Neural-network predictions for materials that may not exist.

Calculations on HfCu4In (space group F-43m) with ML-r2SCAN yield a plasma energy ħω_p of 3.88 eV. Calculations on Sc8InGe6Te5O (space group Amm2) with ML-r²SCAN+rVV10 yield a plasma energy ħω_p of 3.15 eV. Calculations on monoclinic Ba3O9Re2 (space group C2/m) with ML-r2SCAN yield a plasma energy ħω_p of 1.06 eV. Calculations on orthorhombic Ag2B2Sr (space group Fddd) with ML-r2SCAN yield a plasma energy ħω_p of 3.02 eV. Calculations on cubic CaCr2Ir2Ni2 (space group Pm-3m) with ML-r2SCAN yield a plasma energy ħω_p of 3.50 eV. Calculations on trigonal Fe8Mo3Ti (space group P3m1) with ML-r2SCAN yield a plasma energy ħω_p of 2.49 eV. With ML-r2SCAN, we obtain for triclinic HfNi4P2 (space group P-1) a plasma energy ħω_p of 2.71 eV. Calculations on ZrTi3N4 (space group Pm-3m) with ML-r2SCAN yield a plasma energy ħω_p of 7.54 eV. Calculations on orthorhombic C3La3Nb (space group Cmcm) with ML-r2SCAN yield a plasma energy ħω_p of 2.01 eV. With ML-r²SCAN+rVV10, we obtain for orthorhombic AgSe2Sn2Te (space group Cmc2_1) a plasma energy ħω_p of 2.06 eV. With ML-r2SCAN, we obtain for CuBeCr4S8 (space group F-43m) a plasma energy ħω_p of 1.51 eV. Calculations on tetragonal FeNb4Ru5 (space group P4/mmm) with ML-r2SCAN yield a plasma energy ħω_p of 3.82 eV. With ML-r2SCAN, we obtain for orthorhombic Pt3SeZn2 (space group Cmmm) a plasma energy ħω_p of 4.17 eV. Calculations on monoclinic Co2LaZn3 (space group C2/m) with ML-r2SCAN yield a plasma energy ħω_p of 2.38 eV. Calculations on orthorhombic GaLaPdZn2 (space group Imm2) with ML-r2SCAN yield a plasma energy ħω_p of 4.98 eV. Calculations on tetragonal AgCo7PtWY4 (space group P-4) with ML-r2SCAN yield a plasma energy ħω_p of 1.97 eV.